Machine-learning estimates, not calculations

1. alpha-Al$_2$O$_3$, Fe–Ca defect pair (Fe$_{\mathrm{Al}}$–Ca$_{\mathrm{Al}}$): surrogate HSE06 pairing energy (positive means attraction) for p-type limit, E$_F$ = E$_v$ -0.35 eV
2. monoclinic HfO$_2$ (space group P2$_1$/c), Mg–Cd defect pair (Mg$_{\mathrm{Hf}}$–Cd$_{\mathrm{Hf}}$): surrogate HSE06 pairing energy (positive means attraction) for (Cd$_{\mathrm{Hf}}$-Mg$_{\mathrm{Hf}}$)$^{+1}$ formed from Cd$_{\mathrm{Hf}}^{0}$ + Mg$_{\mathrm{Hf}}^{+1}$ 0.83 eV
3. 4H-SiC (space group P63mc), Bi on C's site next to F on C's site: estimated HSE06 pairing energy (positive means attraction) for (Bi$_{\mathrm{C}}$-F$_{\mathrm{C}}$)$^{+2}$ formed from Bi$_{\mathrm{C}}^{+1}$ + F$_{\mathrm{C}}^{+1}$ 1.19 eV
4. monoclinic O$_2$Zr, Mg–In defect pair (Mg$_{\mathrm{Zr}}$–In$_{\mathrm{Zr}}$): ML-HSE06 pairing energy (positive means attraction) for E$_F$ = E$_v$ + E$_g$/2 -0.26 eV
5. alpha-quartz SiO2 (space group P3221), Al on Si's site next to O on Si's site: estimated HSE06 pairing energy (positive means attraction) for p-type limit, E$_F$ = E$_v$ 1.12 eV